Task: estimate the ML-r²SCAN result for a (111)-oriented surface of Ra4CaCrSi8Ga4F28 in No. 42.
Answer: ionization potential (IP) 4.12 eV

Q: What does an ML model of the study of adsorption in HSE06+D4 (starting from r2SCAN's structures) give for a (101)-oriented surface of Sr3Ca3Ni4Sb5 (strontium calcium nickel antimonide) in No. 99?
A: The ΔE_S* (HSE06+D4) is -2.52 eV.

Task: estimate the ML model of a dielectric-dependent hybrid+SOC result for the β-Ga1.5Al0.5O3/β-Al0.5In0.25Ga1.25O3 heterojunction on a (001) β-Al1.5In0.25Ga0.25O3 substrate (remark: this method failed a lab check).
Answer: conduction band step from the first layer to the second layer -0.24 eV

Q: What does ML-r²SCAN give for a dilute Cr dopant in molybdenum in No. 229?
A: The solution energy relative to the elemental solute is 0.20 eV.

Q: What does ML-r2SCAN+rVV10, quasi-harmonic to first order give for tricalcium divanadate in No. 64?
A: The mean linear thermal expansion coefficient at 300 K from r2SCAN is 9.3 10⁻⁶/K.

Task: estimate the ML-r2SCAN+rVV10 result for Cs4NbPtBr4O3 in R-3m.
Answer: formation energy per atom -1.94 eV atom⁻¹

Q: What does ML-GW (G0W0@r2SCAN) give for NdSbSiO6 in No. 149 (remark: 4f levels left out)?
A: The estimated E_gap is 6.71 eV.

Q: What does ML-HSE06 give for Sn2ScAlCl6 (tin scandium aluminum chloride) in No. 146?
A: The estimated E_gap is 2.84 eV.